| Crystal | Symmetry | System | Method | Remark | Transition level ε(+/0) measured from the VBM [eV] |
|---|---|---|---|---|---|
| orthorhombic ordered Ba0.75Sr0.25O | Cmmm | chlorine substituting for oxygen | ML-r2SCAN with HSE06 band edges | further charges may be stable | 3.4 |
| ZnSc2S4 | Fd-3m | Cl on S's site | ML-r2SCAN with HSE06 band edges | further charges may be stable | 1.6 |
| orthorhombic Li2B2S5 | Cmcm | titanium substituting for lithium | ML-hybrid DFT (HSE06) | further charges may be stable | 2.2 |
| monoclinic InLiTe2 | P21/m | indium self-interstitial | ML-r2SCAN+rVV10 with HSE06 band edges | further charges may be stable | 1.3 |
| orthorhombic ordered In0.5Ga0.5P | Pna21 | indium self-interstitial | ML-r2SCAN with HSE06 band edges | further charges may be stable | 1.9 |
| rhombohedral ScBO3 | R-3c | beryllium substituting for boron | ML-hybrid DFT (HSE06) | further charges may be stable | 0.6 |
| monoclinic CaO2 | C2/c | chlorine substituting for oxygen | ML-hybrid DFT (HSE06) | further charges may be stable | 1.5 |
| orthorhombic GaAs | Pnnm | gallium self-interstitial | ML-r2SCAN with HSE06 band edges | further charges may be stable | 1.4 |
| orthorhombic ordered Cd0.2Zn0.8Te0.8Se0.2 | Imm2 | indium substituting for zinc | ML-r2SCAN+rVV10 with HSE06 band edges | further charges may be stable | 1.9 |
| rhombohedral AlZnSiBi4Te8As | R3m | tellurium-on-arsenic antisite | ML-hybrid DFT (HSE06) | further charges may be stable | 0.8 |
| tetragonal AlAgS2 | I-42d | aluminum self-interstitial | ML-hybrid DFT (HSE06) | further charges may be stable | 2.7 |
| monoclinic ZrThSeS3 | P2/m | hydrogen substituting for sulfur | ML-hybrid DFT (HSE06) | further charges may be stable | 1.7 |
| Ge(SeO3)2 | Pa-3 | H on O's site | ML-DD-RSH-CAM | further charges may be stable | 4.0 |
| monoclinic Cd2HgS3 | Cc | platinum substituting for cadmium | ML-hybrid DFT (HSE06) | further charges may be stable | 0.7 |
| NdAlO3 | Pm-3m | O vacancy | ML-hybrid DFT (HSE06) | further charges may be stable; 4f levels left out | 3.9 |
| monoclinic Sc2UCa3P6 | C2/m | vacant phosphorus site | ML-r2SCAN with HSE06 band edges | further charges may be stable | 1.0 |
| monoclinic Al4SiO8 | C2/m | chromium substituting for silicon | ML-r2SCAN with HSE06 band edges | further charges may be stable | 1.2 |
| monoclinic ZrAgCsSeS2 | P21/m | fluorine substituting for sulfur | ML-hybrid DFT (HSE06) | further charges may be stable | 1.3 |
| CaMg(CO3)2 | R-3 | Cl on O's site | ML-hybrid DFT (HSE06) | further charges may be stable | 4.4 |
| tetragonal AsCS4 | P-42c | sulfur-on-arsenic antisite | ML-hybrid DFT (HSE06) | further charges may be stable | 0.9 |
| perovskite SnCaO3 | - | lanthanum substituting for calcium | ML-hybrid DFT (HSE06) | further charges may be stable | 4.2 |
| TiS2 | P42/mnm | Br on S's site | ML-hybrid DFT (HSE06) | further charges may be stable | 0.6 |
| monoclinic TiSe2O6 | P21/c | interstitial hydrogen | ML-hybrid DFT (HSE06) | further charges may be stable | 3.4 |
| cubic Ag3Dy3Sb4 | I-43d | strontium substituting for silver | ML-r2SCAN+rVV10 with HSE06 band edges | further charges may be stable; 4f levels left out | 0.9 |
| hexagonal MoSi2 | P6222 | nitrogen substituting for silicon | ML-hybrid DFT (HSE06) | further charges may be stable | 0.1 |
| trigonal K2GeF6 | - | sulfur substituting for fluorine | ML-hybrid DFT (HSE06) | further charges may be stable | 3.6 |
| monoclinic ordered CuGa0.6Al0.4Se1.8S0.2 | C2 | strontium substituting for gallium | ML-r2SCAN+rVV10 with HSE06 band edges | further charges may be stable | 0.1 |
| monoclinic ordered In0.75Ga0.25S | Pm | zinc substituting for gallium | ML-r2SCAN+rVV10 with HSE06 band edges | further charges may be stable | 0.2 |
| monoclinic Al2ScN3 | Cc | nickel substituting for scandium | ML-r2SCAN with HSE06 band edges | further charges may be stable | 0.8 |
| trigonal NaSbP2O8 | P-3 | nitrogen substituting for oxygen | ML-r2SCAN with HSE06 band edges | further charges may be stable | 0.7 |
| hexagonal CuTb3SiSe7 | P63 | nitrogen substituting for selenium | ML-DD-RSH-CAM | further charges may be stable; 4f levels left out | 0.3 |
| hexagonal Mg3BN3 | P63/mmc | terbium substituting for magnesium | ML-r2SCAN with HSE06 band edges | further charges may be stable; 4f levels left out | 2.4 |